Calculated results with some random noise added

compound, symmetry, system, method, remark, [0 0 1] migration barrier [eV]
polar orthorhombic hafnia, Pca21, "interstitial tantalum (Ta_i) diffusion, q=+2, unpaired electrons: 1", approximate HSE, "r2SCAN's barrier changed by +0.33 eV from the smaller supercell to the larger, so it may not be converged in the cell's size", 2.3